{"compound": "YScO3/Sr0.5Pb0.5TiO3 on PrScO3(001)", "method": "an ML model of a dielectric-dependent hybrid with spin–orbit coupling", "remark": "this method failed a lab check", "valence-band offset (first layer minus the second layer) [eV]": -0.9}
{"compound": "non-crystalline ZrZnOx (Zr:Zn = 69:31)", "method": "ML-r2SCAN", "remark": "a learned potential made the glass", "static relative permittivity": 22}